Estimates from a network trained on simulations for possibly hypothetical materials.

At the ML-r2SCAN+rVV10 level, Sr3MnUSe6 (R-3c) shows a hole mass of 3.09 m_0.
At the ML-r2SCAN level, BaSnF4 (P4/mmm) shows a hole mass of 3.23 m_0.
According to ML-r2SCAN+rVV10, ScPaSe3S (P-1) has a hole mass of 0.80 m_0.
At the ML-r2SCAN level, Ca2Cu(PO4)2 (C2/m) shows a hole mass of 7.3 m_0.
According to ML-r2SCAN, C14H8CuN4S2 (P1) has a hole mass of 9.1 m_0.
According to ML-r2SCAN+rVV10, Cs4Nb3Ir9O24 (P1) has a hole mass of 4.4 m_0.
At the ML-r2SCAN+rVV10 level, Cu2C3N3H5I2 (P-1) shows a hole mass of 4.3 m_0.
According to ML-r2SCAN+rVV10, TlPbInBr6 (P312) has a hole mass of 1.24 m_0.
At the ML-r2SCAN+rVV10 level, TlMnScTe3 (Cmcm) shows a hole mass of 0.58 m_0.
At the ML-r2SCAN+rVV10 level, Zn2InB3Se8 (Pban) shows a hole mass of 1.11 m_0.
According to ML-r2SCAN, TaGe5PdO13 (Pm) has a hole mass of 6.8 m_0.
According to ML-r2SCAN+U+rVV10, CoSnTa2O8 (Cmc21) has a hole mass of 8.0 m_0.